TaS2/1L-MoS2 contact; ML-r2SCAN+rVV10; unrelaxed work of separation: 0.32 J/m²
Ca7Ni12VO32 [P1]; ML-r2SCAN+U and PBEsol+U; static dielectric constant: 13.3
In0.5Ga0.5P/In0.625Ga0.375As0.5P0.5 on In0.8125Al0.1875P(001); ML-HSE06 + SOC (remark: this method failed a lab check); hole barrier from the first layer into the second: -0.16 eV
BiPS4 [Ibca], interstitial H, in the growth that favours it most; ML-r2SCAN+rVV10 with HSE06 band edges (remark: further charges may be stable); formation energy with Fermi level in mid gap: 0.50 eV